ML-DFT-r2SCAN predicts that Fe<sub>3</sub>Ni<sub>4</sub>Si<sub>4</sub> (Immm) has a ρλ of 22.1 ×10⁻¹⁶ Ω m².
ML-DFT-r2SCAN predicts that La<sub>2</sub>Mg<sub>10</sub>Ga<sub>11</sub>Ni<sub>6</sub>Pt<sub>3</sub> (C2) has a ρλ of 21.8 ×10⁻¹⁶ Ω m².
ML-DFT-r2SCAN gives La<sub>8</sub>Ir<sub>3</sub>Au<sub>3</sub>As (R-3m) a ρλ of 33.2 ×10⁻¹⁶ Ω m².
ML-DFT-r2SCAN gives Ti<sub>8</sub>Al<sub>9</sub>Cr<sub>3</sub>Ir<sub>3</sub> (C2/c) a ρλ of 41.1 ×10⁻¹⁶ Ω m².
ML-DFT-r2SCAN gives FeCo<sub>2</sub> (C2/m) a ρλ of 7.5 ×10⁻¹⁶ Ω m².
ML-DFT-r2SCAN gives HfZrRuRh (F-43m) a ρλ of 9.6 ×10⁻¹⁶ Ω m².
ML-DFT-r2SCAN predicts that Ca<sub>3</sub>Ga<sub>2</sub>Si<sub>2</sub> (C2/m) has a ρλ of 26.9 ×10⁻¹⁶ Ω m².
ML-DFT-r2SCAN predicts that Ho<sub>3</sub>Pb<sub>2</sub>Se<sub>2</sub> (R-3m) has a ρλ of 27.8 ×10⁻¹⁶ Ω m².
ML-DFT-r2SCAN gives LiMgZr4Zn5 (Immm) a ρλ of 25.0 ×10⁻¹⁶ Ω m².
ML-DFT-r2SCAN predicts that MgTi<sub>2</sub>Te<sub>4</sub> (C2/m) has a ρλ of 137 ×10⁻¹⁶ Ω m².
ML-DFT-r2SCAN gives Ca<sub>2</sub>Pd<sub>4</sub>Ge<sub>3</sub>Sb (P-4m2) a ρλ of 14.1 ×10⁻¹⁶ Ω m².
ML-DFT-r2SCAN gives Zr<sub>2</sub>Sc<sub>3</sub>S<sub>6</sub> (C2/m) a ρλ of 17.4 ×10⁻¹⁶ Ω m².
ML-DFT-r2SCAN predicts that Al<sub>2</sub>PdZn<sub>9</sub> (P4/mmm) has a ρλ of 9.5 ×10⁻¹⁶ Ω m².
ML-r2SCAN+rVV10 predicts that Zr<sub>3</sub>Rh<sub>9</sub>Se<sub>6</sub>S<sub>2</sub> (R-3m) has a ρλ of 33.6 ×10⁻¹⁶ Ω m².
ML-DFT-r2SCAN gives BaMg11Zn (C2/m) a ρλ of 20.2 ×10⁻¹⁶ Ω m².
ML-DFT-r2SCAN predicts that SrPd<sub>4</sub>B (C2/m) has a ρλ of 20.7 ×10⁻¹⁶ Ω m².
ML-DFT-r2SCAN gives Y4InSn3 (Pmm2) a ρλ of 21.4 ×10⁻¹⁶ Ω m².
ML-r2SCAN+rVV10 predicts that Sc<sub>4</sub>Bi<sub>2</sub>Sb (I-42d) has a ρλ of 77 ×10⁻¹⁶ Ω m².
ML-DFT-r2SCAN gives Hf6Sc6Si4SbC8 (Cmmm) a ρλ of 31.5 ×10⁻¹⁶ Ω m².
ML-DFT-r2SCAN gives BaSn<sub>2</sub>TePd<sub>3</sub> (Pm) a ρλ of 22.3 ×10⁻¹⁶ Ω m².
ML-DFT-r2SCAN predicts that La<sub>3</sub>Zn<sub>2</sub>Al<sub>7</sub> (R-3m) has a ρλ of 27.9 ×10⁻¹⁶ Ω m².
ML-DFT-r2SCAN predicts that Rh<sub>3</sub>AgSn<sub>2</sub> (C2/m) has a ρλ of 17.1 ×10⁻¹⁶ Ω m².
ML-DFT-r2SCAN predicts that TiMgMn<sub>4</sub> (F-43m) has a ρλ of 25.7 ×10⁻¹⁶ Ω m².
ML-DFT-r2SCAN gives SrAu3In9 (C2/m) a ρλ of 16.6 ×10⁻¹⁶ Ω m².
ML-DFT-r2SCAN gives Zr<sub>3</sub>IrGa<sub>5</sub> (P-62m) a ρλ of 23.6 ×10⁻¹⁶ Ω m².
ML-DFT-r2SCAN gives Au4As (I41/a) a ρλ of 18.6 ×10⁻¹⁶ Ω m².
ML-DFT-r2SCAN gives Y<sub>8</sub>PtMg<sub>2</sub> (C2/m) a ρλ of 32.1 ×10⁻¹⁶ Ω m².
ML-DFT-r2SCAN gives CuAu<sub>2</sub>Ga<sub>6</sub> (Immm) a ρλ of 10.6 ×10⁻¹⁶ Ω m².
ML-DFT-r2SCAN gives PdCo<sub>2</sub> (Cmcm) a ρλ of 9.0 ×10⁻¹⁶ Ω m².
ML-DFT-r2SCAN gives Sc<sub>2</sub>MgPt<sub>3</sub> (R-3m) a ρλ of 12.4 ×10⁻¹⁶ Ω m².
ML-r2SCAN+U gives Al<sub>2</sub>RuVO<sub>6</sub> (P6<sub>3</sub>/mmc) a ρλ of 96 ×10⁻¹⁶ Ω m².
ML-DFT-r2SCAN gives Y<sub>8</sub>Mg<sub>2</sub>GaSn<sub>17</sub>Pd<sub>2</sub> (P4/mmm) a ρλ of 20.4 ×10⁻¹⁶ Ω m².